Machine-learning estimates for known or invented materials (not simulated directly).

ML-RPBE run on NbNi15Sb4(001) slab in P4/mmm, #123 finished: OH adsorption energy using the revised PBE functional of Hammer, Hansen and Nørskov = 0.02 eV